ML estimates for materials that may not exist:

Ca2LaY2Sc4Ni24 in #99 | ML-r2SCAN | predicted band gap Eg: 0.00 eV
Rb2LiLa(BO3)2 in P21/c, B and Rb on each other's sites, charge: 0 | ML-r2SCAN | defect formation energy E_form of a closely spaced antisite pair: 4.34 eV
Co3Pd4 in I4/mmm | ML-r2SCAN | K0: 188 GPa
CuPd(110) on Ni2Si(100) (Co2Si structure) | ML-r2SCAN+rVV10 (remark: this method failed a lab check) | W_sep: 3.48 J/m²
AgI in F-43m, (100) surface | ML-r2SCAN+rVV10 | ionisation energy: 6.08 eV
a-P0.78Hf0.22O2.39 | ML-r2SCAN with HSE06's shift (remark: a learned potential made the glass; this method failed a lab check) | predicted Tauc gap: 6.68 eV
BaV3O8 in P21/m, (100) surface, from the bulk band edges | ML-r2SCAN+U | ionisation energy: 7.04 eV
ZrBeGe in #194 | ML-r2SCAN | K0: 137 GPa
MgTi2O2(PO4)2 in #14, (001) facet, from the bulk band edges | ML-HSE06 | ionisation energy: 8.06 eV
MnZnCo2Si3O11 in #2 | ML-r2SCAN+U | K0: 129 GPa
CuLa on amorphous SiO2 | ML-r2SCAN (remark: a learned potential made the glass) | unrelaxed interfacial separation energy per unit area: 2.47 J/m²
rhombohedral Ba2NF(10-14) with a trigonal silica(01-11) overlayer | ML-r2SCAN+rVV10 with HSE06 band edges | valence band step from Ba2NF to SiO2: -4.67 eV